crystal, symmetry, case, method, remark, result
C₂₃H₃₀O₉, "P1, No. 1", -, ML-r²SCAN+rVV10, -, average electron effective mass 12.5 m_0
Zr (0001)–α-In₂Se₃ monolayer (tetrahedral In down) interface, -, -, ML-r²SCAN+rVV10 with HSE06 band edges, this method failed a lab check, barrier height ΦBn 0.56 eV
Ti₂HfN₃, "P6₃/mmc, No. 194", (0001)-oriented surface, ML-r2SCAN, -, work function φ 4.31 eV
monolayer MoSSe (S side down) on Ru(0001), -, -, ML-r²SCAN+rVV10, -, energy per unit area to separate the interface into unrelaxed slabs 1.68 J m⁻²
film of Ga (010) on NaTaO₃ (010), -, -, ML-r²SCAN+rVV10, this method failed a lab check, interfacial work of separation 0.58 J m⁻²
Nb₄O₃, "R3̄m, No. 166", (101̄7)-oriented surface, ML-r2SCAN, -, work function φ 3.52 eV
CaBi₂ contact to GaN (0001), -, -, ML-r²SCAN with HSE06 band edges, this method failed a lab check, barrier height ΦBn 0.85 eV
Mn₇Zr₂N₁₄, "C222₁, No. 20", "neutral nitrogen monovacancy, N-rich conditions", ML-r2SCAN, -, E_f -0.20 eV